Formula & Method & Remark & E-modulus [GPa] \\
\hline
a-Ti0.91Pb0.09O1.91 & ML-r²SCAN+rVV10 & a learned potential made the glass & 110 \\